the tetragonal ZrSiSe(001)/hexagonal TaSi2(0001) interface was studied in ML-r2SCAN+rVV10 (remark: this method failed a lab check), where its work of separation equals 1.1 J/m².
Within ML-r²SCAN, Y15IrTaV15O64 (P1, no. 1) is found to have a formation energy of -3.1 eV/atom.
Within ML-r2SCAN+rVV10 with HSE06 band edges, I-42d AgInSe2(110) on F-43m GaAs(110) is found to have a valence offset (film less substrate) of -0.6 eV.
BaCa2Zn6In (P4_2/mcm, no. 132) was studied in ML-r²SCAN, where its formation energy equals -0.3 eV/atom.
Within ML-r²SCAN, C15H10O2 (P-1, no. 2) (T = 300 K) is found to have an isotopically pure lattice thermal conductivity of 1.8 W/(m K).
Within an ML model of a dielectric-dependent hybrid + spin-orbit coupling, the BaxSr1−xTiO3 (x = 0.5)/BaZrxSn1−xO3 (x = 0.25) heterojunction grown on Ba0.5Pb0.5Hf0.25Sn0.75O3(001) (remark: this method failed a lab check) is found to have a hole barrier from the first layer into the second of 0.9 eV.
tetragonal Ba4As2O(001)/orthorhombic GeAsSe(001) was studied in ML-r2SCAN+rVV10 with HSE06 band edges, where its valence offset (film less substrate) equals 1.5 eV.
The v_V^× defect in TaVZnGa5 (Pmm2, no. 25) (vanadium-rich environment) was studied in ML-r²SCAN, where its formation energy equals 1.6 eV.
Within ML-HSE06, Sr15ZnZr16O48 (Imm2, no. 44) is found to have a predicted band gap of 5.1 eV.
the InAs/HgxZn1−xSe (x = 0.5) heterojunction grown on InP(110) was studied in ML-HSE06 + spin-orbit coupling (remark: this method failed a lab check), where its hole barrier from the first layer into the second equals 0.7 eV.
Co2In (Pnma) was studied in ML-r²SCAN (remark: without LO-TO splitting), where its highest zone-center phonon frequency equals 259 cm-1.
Within ML-r²SCAN, Y5ScAl9Ag10 (P-1, no. 2) is found to have a formation energy of -0.4 eV/atom.
Within ML-r²SCAN, Ca4NiTe6 (R-3c, no. 167) is found to have a bulk modulus of 38 GPa.
Within ML-r2SCAN+rVV10, a-Nb0.67Ti0.24Ga0.09Ox (remark: a learned potential made the glass) is found to have a formation energy of -2.9 eV/atom.
an Os(0001)/Ta2O5(100) (B-type pentoxide structure) stack was studied in ML-r2SCAN+rVV10 with HSE06 band edges, where its electron barrier equals 1.3 eV.
Within ML-r²SCAN, the (110) surface of Ac4AsSe3 (Pm-3m) is found to have a work function of 2.2 eV.
P63/mmc Co(0001) on I41/amd ZrSiO4(110), fit 2 was studied in ML-r2SCAN+rVV10 (remark: this method failed a lab check), where its work of separation equals 1.1 J/m².
Within ML-r²SCAN, CaSc2O4 (Pnma, no. 62) (remark: without LO-TO splitting) is found to have a highest zone-center phonon frequency of 684 cm-1.
Within ML-HSE06 + spin-orbit coupling, GaP0.125Sb0.875/Zn0.1875Mg0.8125Se on Zn0.875Cd0.125Te(001) (remark: this method failed a lab check) is found to have an electron barrier from the first layer into the second of 0.3 eV.
The (001) surface of BiAu3(PaO2)4(PaO3)16 (P-1) was studied in ML-r2SCAN+rVV10, where its surface energy equals 1.0 J/m2.
R-3c Ti2O3(01-12) on Pm-3m FeCo(110) was studied in ML-r2SCAN+rVV10 (remark: this method failed a lab check), where its work of separation equals 2.3 J/m².
The (010) surface of Pr3NdSi4O14 (Imm2) was studied in an ML model of the study of adsorption in HSE06+D4 (starting from r2SCAN's structures), where its adsorption energy of H by HSE06+D4 equals 0.7 eV.
a-Te-Sc-O-N (cation ratio Te:Sc = 78:22, N/(N+O) = 0.26) was studied in ML-r²SCAN (remark: a learned potential made the glass), where its formation energy equals -1.5 eV/atom.
Within ML-HSE06 + spin-orbit coupling, the Al0.625Ga0.375As0.0625Sb0.9375/InAs heterojunction grown on GaSb(001) (remark: this method failed a lab check) is found to have an electron barrier from the first layer into the second of -1.4 eV.
Within ML-r2SCAN+rVV10 with HSE06 band edges, R-3c Fe2O3(10-11) on Pbca HfO2(010) is found to have a valence offset (film less substrate) of 1.1 eV.
PbHoBiBr6 (Amm2, no. 38) was studied in ML-r2SCAN+rVV10, where its hole mass equals 1.0 m_e.
amorphous Sb29Si26Se34Te11 was studied in ML-r2SCAN+D3 (remark: a learned potential made the glass), where its formation energy equals -0.1 eV/atom.
Within ML-r2SCAN+rVV10, H21C24N5O3 (P2_1, no. 4) (remark: without LO-TO splitting) is found to have a highest zone-center phonon frequency of 3397 cm-1.
Within ML-r2SCAN, from the Fermi surface, KRh4Bi12 (Im-3, no. 204) is found to have a mean plasma frequency of 2.2 eV.
Within ML-r²SCAN, Hf3Zn2 (P4/mmm, no. 123) is found to have a predicted band gap of 0.0 eV.
the ZnxMg1−xSe (x = 0.75)/ZnxMg1−xS (x = 0.1875) heterojunction grown on Zn0.5Mg0.5Se(110) was studied in ML-HSE06 + spin-orbit coupling (remark: this method failed a lab check), where its hole barrier from the first layer into the second equals 1.1 eV.
a-Ge–Te–Se (54 at.% Ge, 9 at.% Te and 37 at.% Se) was studied in ML-r²SCAN (remark: a learned potential made the glass), where its static dielectric constant equals 24.